Machine-learning estimates, not calculations

Compound  Space group  System  Method  Remark  Result
2H-WSe2  P63/mmc  complex of a beryllium interstitial and a Li_i interstitial  ML-predicted HSE06  -  equilibrium binding energy at mid-gap -0.42 eV
ZrO2  P42/nmc  He interstitial [0], tetragonal  ML-estimated r2SCAN  -  kinetic barrier to long-range diffusion 1.3 eV
polar orthorhombic HfO2  -  N on O's site next to interstitial Cr  ML-predicted HSE06  -  binding energy for N_O(-1) + Cr_i(-2) → N_O–Cr_i(-3) -0.04 eV
diamond (C)  -  Co interstitial beside a C vacancy  surrogate HSE06  shallow levels aren't counted  (0/-1) level measured from the valence band maximum 2.47 eV
silicon  -  one Y atom in place of a host Si atom as a nearest neighbour of substitutional Au on the Si site  ML-HSE06  shallow levels aren't counted  +1/0 level relative to the VBM 0.27 eV
zinc-blende InP  -  Ge_In substitutional defect and one As atom in place of a host P atom on neighbouring sites  ML-predicted HSE06  -  binding energy for E_F pinned at the conduction band's bottom 0.09 eV
anatase TiO2  I41/amd  Ga_Ti-Y_Ti complex  ML-predicted HSE06  -  binding energy (attraction positive) for Ga_Ti(-1) + Y_Ti(0) → Ga_Ti–Y_Ti(-1) 0.25 eV
beta-Ga2O3  C2/m  Nb_Ga-Si_Ga pair  ML-estimated HSE06  -  binding energy (Fermi level at mid-gap) -0.5 eV
CaF2  -  -2 state of Sr on the Ca site paired with a Ca vacancy, fluorite-type  ML-estimated r2SCAN  -  activation energy for migration 2.14 eV
alpha-Al2O3  -  complex of Y at an Al site and a Cl interstitial  ML-estimated HSE06  shallow levels aren't counted  E(+2/+1) − E_VBM 0.5 eV
HfZrO4  Pc  nearest-neighbor pair of an O_i interstitial and a Fe_Zr substitution, an ordered alloy  estimated HSE06  shallow levels aren't counted  charge transition level (-4/-5) below the conduction band minimum 0.18 eV
SiO2  P3221  As in interstitial configuration [+3], α-quartz  ML-r2SCAN  -  energy barrier for diffusion (excluding formation) 0.57 eV